Throughout this document, values are a machine-learned model's estimates of what the named functional would produce, not calculations or measurements. Some random noise has been added.

For reference, the surrogate r2SCAN+rVV10 impurity-modified work of separation for an interface holding 13.8 atoms of C per square nanometre between Ni(001) and β-gallia-type Ga2O3(010) (remark: this method failed a lab check: a work of adhesion's change between two substrates) is 1.4 J/m2.
The surrogate HSE06 prediction for the attachment energy (one extra neutral interstitial joining a neutral cluster, positive if bound) of Si containing an interstitial C atom attached to a complex of one vacancy and two Be on adjoining lattice sites is 4.7 eV.
In the surrogate HSE06 description of an interstitial Au atom paired with the Ru-on-Si substitution at nearest-neighbour distance in SiGe, ordered as zinc blende (the real alloy is random), the pair binding energy (neutral charge states, negative if unbound) is 2.5 eV.
This section concerns the 1NN complex of a single S interstitial with an extra F atom between lattice sites in SrTiO3 (I4/mcm), whose binding energy (neutral pair relative to its separate neutral parts, positive if bound) in surrogate HSE06 is about 1.5 eV.
We consider an extra B atom between lattice sites trapped by a single Se3V defect in Si (Fd-3m), for which the surrogate HSE06 attachment energy (one extra neutral interstitial joining a neutral cluster, positive if bound) is 1.3 eV.
We report the surrogate r2SCAN+rVV10 work of separation (relaxed separated slabs minus the joined interface, per unit area, with the impurity on its preferred side) for a layer of Ce(111) on a substrate of TiSi2(111) (C54 structure) with Zr at a coverage of 1.14 ML sandwiched between them (remark: this method has passed no lab check, and failed one on pairs that react) as about 2.5 J/m2.
As for a complex of Ba at a site normally held by B and Sr on the B sublattice at nearest-neighbour separation in bulk hexagonal BN, the neutral-state binding energy with surrogate HSE06 comes out at 2.1 eV.
